Machine-learning estimates, not calculations

[estimated hybrid DFT (HSE06)] cubic diamond (carbon), phosphorus on a lattice site complexed with an interstitial oxygen atom (P_C–O_i): association energy (P_C[+1] + O_i[0] ⇌ (P_C-O_i)[+1], positive means attraction) = -0.08 eV
[ML-hybrid DFT (HSE06)] 4H-silicon carbide, aluminum on the carbon site complexed with aluminum on the carbon site (Al_C–Al_C): association energy (neutral pair from neutral constituents, positive means attraction) = 0.99 eV
[ML-predicted hybrid DFT (HSE06)] zinc-blende GaAs (F-43m), In on Ga's site next to Zr on Ga's site: association energy (neutral pair from neutral constituents, positive means attraction) = 0 eV
[ML-hybrid DFT (HSE06)] α-quartz SiO2 (P3221), Al on Si's site next to Y on Si's site: association energy (neutral pair from neutral constituents, positive means attraction) = 1.17 eV
[estimated hybrid DFT (HSE06)] zircon-type ZrSiO4, tungsten on the zirconium site complexed with a zirconium vacancy (W_Zr–V_Zr): association energy (W_Zr[+2] + V_Zr[0] ⇌ (W_Zr-V_Zr)[+2], positive means attraction) = -0.02 eV
[ML-hybrid DFT (HSE06)] monoclinic ZrO2 (P21/c), Ga on Zr's site next to interstitial Co: association energy (Ga_Zr[-1] + Co_i[+3] ⇌ (Ga_Zr-Co_i)[+2], positive means attraction) = 1.53 eV
[ML-hybrid DFT (HSE06)] 2H-molybdenum disulfide, copper on the molybdenum site complexed with an interstitial oxygen atom (Cu_Mo–O_i): association energy (Cu_Mo[0] + O_i[0] ⇌ (Cu_Mo-O_i)[0], positive means attraction) = 0.33 eV
[ML-hybrid DFT (HSE06)] silicon-I, interstitial carbon atom complexed with an interstitial iron atom (C_i–Fe_i): association energy (E_F = E_v + E_g/2, positive means attraction) = 1.34 eV
[surrogate hybrid DFT (HSE06)] hexagonal boron nitride, boron on the nitrogen site complexed with lanthanum on the boron site (B_N–La_B): association energy (B_N[+1] + La_B[+2] + h⁺ ⇌ (B_N-La_B)[+4], positive means attraction) = 3.53 eV
[ML-predicted hybrid DFT (HSE06)] monoclinic HfO2 (P21/c), P on Hf's site next to Zr on Hf's site: association energy (P_Hf[-1] + Zr_Hf[0] ⇌ (P_Hf-Zr_Hf)[-1], positive means attraction) = 0.05 eV
[ML-hybrid DFT (HSE06)] bixbyite indium oxide (Ia-3), rhenium on the indium site complexed with an interstitial fluorine atom (Re_In–F_i): association energy (Re_In[+2] + F_i[-1] ⇌ (Re_In-F_i)[+1], positive means attraction) = 0.89 eV
[ML-estimated hybrid DFT (HSE06)] zincblende SiGe, carbon on the silicon site complexed with selenium on the silicon site (C_Si–Se_Si), ordered alloy: association energy (C_Si[0] + Se_Si[+2] ⇌ (C_Si-Se_Si)[+2], positive means attraction) = 0.03 eV